Rough figures, taken from calculations and perturbed at random.

The approximate HSE06 functional places the impurity energy at the interface relative to the Si interior for Zn_Ge or Zn_Si at the Ge/Si(001) interface (sheet concentration of 1.69×10¹⁴ atoms/cm²) at about -0.9 eV.
Within approximate r2SCAN, the energy to transfer the dopant from the Al₀.₅Ga₀.₅As interior to the interface for interfacial As-site C in the Al₀.₅Ga₀.₅As/GaAs(001) heterostructure (sheet concentration of 0.78×10¹⁴ atoms/cm²) comes to about -0.1 eV.
Note that the approximate HSE06 energy to transfer the dopant from the Al₀.₅Ga₀.₅As interior to the interface for Fe_Al or Fe_Ga at the Al₀.₅Ga₀.₅As/GaAs(001) interface (sheet concentration of 1.56×10¹⁴ atoms/cm²) is 0.02 eV.
According to approximate r2SCAN+rVV10 with HSE06 band edges, the conduction band discontinuity ΔEc (positive if higher in Ca₂Ge) for Pnma Ca2Ge(100) on I4/mmm Ca4Bi2O(001) equals -1.14 eV.
The approximate r2SCAN with HSE06 band edges data give the electron Schottky barrier for the Pd₅B₂/H-terminated diamond(001) metal-semiconductor junction (remark: this method failed its lab check) as about 5.5 eV.
Turning to the Cl_{S}-v_{S} associate in 2H-moly disulfide (P6₃/mmc) (remark: Cl_S–v_S(+1) has its parts in two layers), the approximate r2SCAN minimum computed energy of the pair at 4.44 Å relative to the pair at its shortest separation (total charge +1) amounts to -0.16 eV.
According to approximate r2SCAN (VASP, relaxed, k points: 4, spin orbit: False), the segregation energy E_seg from the bulk for the a-Ni₀.₅₀(Si,Ge)0.50/Si₀.₅Ge₀.₅ junction (sample 2) with one Ge atom of the amorphous film (site 1, next to 4 Ni and 2 Si) replaced by Sn equals about -0.2 eV.
The three-dimensional migration energy for rhodium-vacancy-assisted migration of rhodium-site copper in fcc elemental rhodium, according to approximate r2SCAN, is about 1.46 eV.
If approximate r2SCAN+rVV10 with HSE06 band edges is used for PtTe2 on HfS2 (remark: unreliable, as it has next to no gap), the resulting conduction band discontinuity ΔEc (positive if higher in PtTe₂) is about 0.29 eV.
With the approximate r2SCAN with HSE06 band edges functional, the hole Schottky barrier for RhGa on diamond(111) (remark: this method failed its lab check) works out to 0.8 eV.
This section concerns ML MoS₂/Ag(100) (remark: this method failed a lab check: a barrier's change between two contacts, against spectra), whose electron Schottky barrier in approximate r2SCAN+rVV10 with HSE06 band edges is about 0.2 eV.
The approximate HSE06 data give the metastable (0/-) charge transition level above the VBM for interstitial H in HfSiO4 (I41/amd) as about 3.26 eV.
For an interstitial sodium impurity at the film-substrate interface of Si₀.₇₅Ge₀.₂₅ on Si(001) (sheet concentration of 1.69×10¹⁴ atoms/cm²) (remark: the alloy is an ordered stand-in), we find the approximate HSE06 impurity energy at the interface relative to the Si interior to be about -0.2 eV.
With the approximate r2SCAN functional, the energy to transfer the dopant from the GaAs interior to the interface for C in place of As at the interface of Al0.25Ga0.75As on GaAs(001) (0.78×10¹⁴ per cm²) works out to -0.16 eV.
